Rough figures, taken from calculations and perturbed at random.

Approximate r2SCAN+rVV10 with HSE06 band edges predicts the hole barrier from the lower sheet into the upper for the MoSe2/ZrS2 vdW heterojunction (remark: this method failed a lab check: barrier for holes) to be about -1.57 eV.
Applied to the MgBr2/MoTe2 vdW heterojunction (remark: this method failed a lab check: barrier for holes), approximate r2SCAN+rVV10 with HSE06 band edges gives the hole barrier from the lower sheet into the upper as about 2.8 eV.
Property: hole barrier from the lower sheet into the upper; system: the ZrNBr/WS2 vdW heterojunction (remark: this method failed a lab check: barrier for holes); approximate r2SCAN+rVV10 with HSE06 band edges value: about 1.1 eV.
Result for the HfSSe/CdI2 vdW heterojunction (remark: this method failed a lab check: barrier for holes), approximate r2SCAN+rVV10 with HSE06 band edges level, hole barrier from the lower sheet into the upper: -0.34 eV.
[approximate r2SCAN+rVV10 with HSE06 band edges] The hole barrier from the lower sheet into the upper for the MoS2/SbI3 vdW heterojunction (remark: this method failed a lab check: barrier for holes) is -0.2 eV.
With approximate r2SCAN+rVV10 with HSE06 band edges, the hole barrier from the lower sheet into the upper for the Mo0.5W0.5Se2/BiITe vdW heterojunction (remark: this method failed a lab check: barrier for holes) is about -0.44 eV.
Approximate r2SCAN+rVV10 with HSE06 band edges | MgBr2 on HfS2 (remark: this method failed a lab check: barrier for holes) | hole barrier from the lower sheet into the upper | 1.7 eV
The approximate r2SCAN+rVV10 with HSE06 band edges result for the hole barrier from the lower sheet into the upper of the MoTeSe/Mo0.25W0.75S2 vdW heterojunction (remark: this method failed a lab check: barrier for holes) is about -0.5 eV.
With approximate r2SCAN+rVV10 with HSE06 band edges, the hole barrier from the lower sheet into the upper for the PtSeS/MoTeSe vdW heterojunction (remark: this method failed a lab check: barrier for holes) is 0.72 eV.
The hole barrier from the lower sheet into the upper for the PdS2/PtSeTe vdW heterojunction (remark: this method failed a lab check: barrier for holes), according to approximate r2SCAN+rVV10 with HSE06 band edges, is 1.24 eV.
Note that the approximate r2SCAN+rVV10 with HSE06 band edges hole barrier from the lower sheet into the upper for the Mo0.75W0.25Te2/ZrSeS vdW heterojunction (remark: unreliable, as it has next to no gap; this method failed a lab check: barrier for holes) is about -1.0 eV.
For the LaOBr/PbI2 vdW heterojunction (remark: this method failed a lab check: barrier for holes), the hole barrier from the lower sheet into the upper expected from approximate r2SCAN+rVV10 with HSE06 band edges is about 1.3 eV.
For the MoSSe/SnS2 vdW heterojunction (remark: this method failed a lab check: barrier for holes), the hole barrier from the lower sheet into the upper expected from approximate r2SCAN+rVV10 with HSE06 band edges is -1.36 eV.
Within approximate r2SCAN+rVV10 with HSE06 band edges, the hole barrier from the lower sheet into the upper for WSSe on MoTeS (remark: this method failed a lab check: barrier for holes) comes to -1.19 eV.
For the SnS2/In2Se3-oct vdW heterojunction (remark: this method failed a lab check: barrier for holes), the approximate r2SCAN+rVV10 with HSE06 band edges hole barrier from the lower sheet into the upper is about 0.37 eV.
Method: approximate r2SCAN+rVV10 with HSE06 band edges; property: hole barrier from the lower sheet into the upper; structure: SnS2 on Bi2Se3 (remark: this method failed a lab check: barrier for holes); value: 0.57 eV.
For the SnS/In2Se3-tet vdW heterojunction (remark: this method failed a lab check: barrier for holes), we find the approximate r2SCAN+rVV10 with HSE06 band edges hole barrier from the lower sheet into the upper to be about -0.54 eV.
